Estimated by a model fitted to DFT

hexagonal holmium (0001)/cubic actinium dihydride (111) junction | surrogate r²SCAN+rVV10 | work of separation: 1.7 J/m²
titanium disilicide (021) [Cmcm]/rhombohedral Ca2PI (0001) junction | surrogate r²SCAN+rVV10 (remark: this method failed a lab check: work of separation) | work of separation: 0.23 J/m²